Surrogate-model predictions

ML-estimated r2SCAN+rVV10 run on P42/nmc ZrO2(100)/Pnma YAlO3(100) stack finished: work of separation = 2.4 J m-2
ML-estimated r2SCAN+rVV10 run on P42/mnm RuIn3(101)/Pca21 ZrO2(110) stack finished: work of separation = 1.2 J m-2
ML-estimated r2SCAN+rVV10 run on Pnma Cr3C(011)/Pna21 MgSiN2(010) stack (remark: this method failed a lab check: work of separation) finished: work of separation = 3 J m-2
ML-estimated r2SCAN+rVV10 run on Pnma Pt3Ge2(101)/Cmcm La3TaO7(110) stack (remark: this method failed a lab check: work of separation) finished: work of separation = 1.3 J m-2
ML-estimated r2SCAN+rVV10 run on P4/mmm MnGa(001)/Im-3m Ir3Ge7(100) stack finished: work of separation = 3 J m-2
ML-estimated r2SCAN+rVV10 run on P-3m1 Ti2O(0001) on Fm-3m YSb(100) finished: work of separation = 2.3 J m-2
ML-estimated r2SCAN+rVV10 run on P63/mmc NbSe2(0001) on P63/mmc WS2(0001) (remark: this method failed a lab check: work of separation) finished: work of separation = 0.3 J m-2
ML-estimated r2SCAN+rVV10 run on Pm-3m TmIn3(111) on I-42d CuInS2(101) (remark: this method failed a lab check: work of separation) finished: work of separation = 1.2 J m-2